# Estimates from a network trained on simulations for materials that may not exist

formula; symmetry; system; method; result
tetragonal RuZn2(100) slab; P4/mmm, tetragonal; -; ML-r²SCAN; F adsorption energy (r2SCAN) -1.04 eV
tetragonal Hf2GaSb3(201) slab; P42/mbc, tetragonal; -; ML-RPBE; DFT-RPBE OH adsorption energy -1.46 eV
SrNi2O4; Cmcm; (001) surface; ML-RPBE; ΔE_C (RPBE) 3.08 eV
Ge7Te10; C2; (001) surface; ML-RPBE; ΔE_H (RPBE) 0.31 eV
trigonal CoAuSn2(10-10) slab; P-3m1, trigonal; -; an ML model of the study of adsorption in HSE06 (starting from r²SCAN's structures); energy of adsorption of OH from the Heyd–Scuseria–Ernzerhof (HSE06) functional 0.06 eV
Mg2Zn3Ga3C6Se2; P-1; (010) surface; an ML model of the study of adsorption in HSE06+D4 (starting from r²SCAN's structures); energy of adsorption of CO from the D4-corrected HSE06 hybrid functional -0.66 eV
Rb3VO4; Pnma; (010) surface; an ML model of the study of adsorption in HSE06 (starting from r²SCAN's structures); energy of adsorption of OH from the Heyd–Scuseria–Ernzerhof (HSE06) functional 1.48 eV
tetragonal TiPt2Al(101) slab; I4/mmm, tetragonal; -; an ML model of the study of adsorption in HSE06 (starting from r²SCAN's structures); DFT-HSE06 adsorption energy of atomic hydrogen -0.53 eV
triclinic Th7Zr3S20(001) slab; P-1, triclinic; -; an ML model of the study of adsorption in HSE06 (starting from r²SCAN's structures); DFT-HSE06 adsorption energy of atomic fluorine 0.34 eV
cubic LuTiPb(100) slab; F-43m, cubic; -; ML-r²SCAN; E_ads of COOH (r2SCAN) -2.84 eV
monoclinic BaRh3P2(10-1) slab; C2/m, monoclinic; -; ML-r²SCAN; H adsorption energy (r2SCAN) -0.54 eV
monoclinic Ra4(CN2)N2(111) slab; P2/m, monoclinic; -; ML-RPBE; ΔE_N (RPBE) 0.54 eV
tetragonal Sc8DyN9(101) slab; I4/mmm, tetragonal; -; ML-RPBE; ΔE_O (RPBE) 0.51 eV
tetragonal SrIrSn2Ge(001) slab; I4mm, tetragonal; -; ML-BEEF-vdW, on RPBE's structures; ΔE_ads of H* (DFT, BEEF-vdW) -0.21 eV
tetragonal VWN(001) slab; P4/nmm, tetragonal; -; ML-r²SCAN; H adsorption energy (r2SCAN) -0.25 eV
ScTiB3; Cmcm; (151) surface; ML-r²SCAN; S adsorption energy (r2SCAN) -3.50 eV